Machine-learning estimates, not calculations

estimated r2SCAN+rVV10 run on Fddd Ag2SO4(011) on F-43m CuI(110) finished: work per unit area to separate the interface into two free surfaces = 0.65 J/m2
estimated r2SCAN+rVV10 run on In(001) (I4/mmm) on a CoSi2(111) (Fm-3m) substrate finished: work per unit area to separate the interface into two free surfaces = 1.79 J/m2
estimated r2SCAN+rVV10 run on MnPt(101) (P4/mmm) on a Cd(10-10) (P6_3/mmc) substrate finished: work per unit area to separate the interface into two free surfaces = 2.02 J/m2
estimated r2SCAN+rVV10 run on I4/mcm TiSb2(101) on Fm-3m NbC(100) finished: work per unit area to separate the interface into two free surfaces = 1.31 J/m2
estimated r2SCAN+rVV10 run on Bi2MgO6(110) (P4_2/mnm) on a TmN(100) (Fm-3m) substrate finished: work per unit area to separate the interface into two free surfaces = 2.94 J/m2
estimated r2SCAN+rVV10 run on Ru(0001) bonded to SnO(001) (remark: this method failed a lab check: a work of adhesion's change between two substrates) finished: reversible work per unit area to separate the interface into two free surfaces = 1.85 J/m2
estimated r2SCAN+rVV10 run on Ca2SiO4(100) (Pnma) on a LiCl(100) (Fm-3m) substrate finished: work per unit area to separate the interface into two free surfaces = 0.78 J/m2
estimated r2SCAN+rVV10 run on NiSb(0001) (P6_3/mmc) on a NdSF(001) (P4/nmm) substrate (remark: this method failed a lab check: work of separation) finished: work per unit area to separate the interface into two free surfaces = 1.64 J/m2
estimated r2SCAN+rVV10 run on Nb2B3(010) (Cmcm) on an AuSn4(010) (Ccce) substrate finished: work per unit area to separate the interface into two free surfaces = 2.49 J/m2
estimated r2SCAN+rVV10 run on Nb3Ge(110) (Pm-3n) on a MnPd(110) (P4/mmm) substrate finished: work per unit area to separate the interface into two free surfaces = 3.51 J/m2
estimated r2SCAN+rVV10 run on Y2BiO2(103) (I4/mmm) on a CaTi2O4(001) (Cmcm) substrate finished: work per unit area to separate the interface into two free surfaces = 1.39 J/m2
estimated r2SCAN+rVV10 run on CdS(110) (F-43m) on a PbTiO3(210) (P4mm) substrate finished: work per unit area to separate the interface into two free surfaces = 0.71 J/m2
estimated r2SCAN+rVV10 run on P6/mmm YSi2(10-10) on P21/m HfTe3(001) finished: work per unit area to separate the interface into two free surfaces = 0.52 J/m2
estimated r2SCAN+rVV10 run on Ag2F(10-10) (P-3m1) on a Sn(100) (I4_1/amd) substrate finished: work per unit area to separate the interface into two free surfaces = 1.31 J/m2
estimated r2SCAN+rVV10 run on TaP(101) (I4_1md) on a MoSe2(0001) (P6_3/mmc) substrate (remark: this method failed a lab check: work of separation) finished: work per unit area to separate the interface into two free surfaces = 0.47 J/m2
estimated r2SCAN+rVV10 run on NiMnSb(111) (F-43m) on a Nb6C5(11-1) (C2/m) substrate finished: work per unit area to separate the interface into two free surfaces = 3.5 J/m2
estimated r2SCAN+rVV10 run on Fm-3m LuS(100) on I4mm Pb2ZrTiO6(110) [perovskite (100)] (remark: this method failed a lab check: work of separation) finished: work per unit area to separate the interface into two free surfaces = 1.56 J/m2
estimated r2SCAN+rVV10 run on R-3m NaYS2(10-14) on F-43m AlP(110) finished: work per unit area to separate the interface into two free surfaces = 0.79 J/m2
estimated r2SCAN+rVV10 run on PbS(100) (Fm-3m) on a PbTiO3(100) (Pm-3m) substrate finished: work per unit area to separate the interface into two free surfaces = 0.73 J/m2
estimated r2SCAN+rVV10 run on F-43m AgI(100) on Pm-3m PbTiO3(110) finished: work per unit area to separate the interface into two free surfaces = 0.37 J/m2
estimated r2SCAN+rVV10 run on PdCoO2(0001) (R-3m) on a ZrO2(110) (Fm-3m) substrate (remark: this method failed a lab check: work of separation) finished: work per unit area to separate the interface into two free surfaces = 2.53 J/m2
estimated r2SCAN+rVV10 run on Li(110) on ZrSi(210) (FeB structure) (remark: this method has passed no lab check, and failed one on pairs that react) finished: reversible work per unit area to separate the interface into two free surfaces = 1.67 J/m2
estimated r2SCAN+rVV10 run on TiRe(100) (Pm-3m) on a PrBr3(11-20) (P6_3/m) substrate (remark: this method failed a lab check: work of separation) finished: work per unit area to separate the interface into two free surfaces = 0.93 J/m2
estimated r2SCAN+rVV10 run on Er(0001) (P6_3/mmc) on a SiC(110) (F-43m) substrate (remark: this method failed a lab check: work of separation) finished: work per unit area to separate the interface into two free surfaces = 3.75 J/m2